# Estimates from a network trained on simulations (not simulated directly)

Within ML-r2SCAN+rVV10, P2SnS4 (Cmcm) is found to have an electron effective mass m* of 0.56 m₀.
Holmium replacing sodium in NaMg6GaS8 (Fm-3m) was studied in an ML model of the study of a defect (r2SCAN, against HSE06's band edges) (remark: further charges may be stable), where its ΔH_f of the defect at E_F = E_VBM + E_g/2 in its most favorable growth limit equals -0.91 eV.